However they are worded, all statements below give machine-learned estimates of the named method's results, not calculations or measurements. Some random noise has been added.

In ML-estimated r2SCAN, the segregation energy (negative when the best interface site is more stable than a site inside the semiconductor) associated with TaC on Si (100) with one Bi atom in place of a host Si atom at the interface (remark: an idealized interface) is about -0.5 eV.
The predicted segregation energy (best interface site versus semiconductor bulk, negative values favour pile-up) for Mg occupying one Si site at the a-Al0.6Hf0.4O1.7/SiGe (100) interface (remark: an idealized interface; a learned potential made the glass), using ML-estimated r2SCAN, is about -1.2 eV.
With the ML-estimated HSE06 functional, the association energy (> 0 is attractive) for neutral defects for a pair made of C in an interstitial position and S on the Si site in zinc-blende Si0.5Ge0.5 (F-43m, an ordered alloy) works out to about 1.3 eV.
For the Ta (110)/Al2O3 (11-20) (corundum type) junction incorporating 12.6 atoms of C per square nanometre (remark: not checked against measurements), the ML-estimated r2SCAN relaxed work of separation (cost per unit area of detaching the film, with the impurity on the more favourable face) is 1.0 J/m2.
